# Neural-network predictions for known or invented materials (not first-principles results)

NbCoRhIn (space group F-43m, No. 216) by ML-r2SCAN → plasma frequency 1.28 eV
ZrSe2O8 (space group C2/c, No. 15) by ML-r2SCAN → G-modulus 28.5 GPa
amorphous As47Ta39Sc14 oxynitride with 24% N by an ML model of a learned potential → ρ 5.56 g cm⁻³
a-Si25.6Al11Ca2Hf2O30.9N28.5 by ML-r2SCAN+rVV10 (remark: a learned potential made the glass) → tensile modulus 161 GPa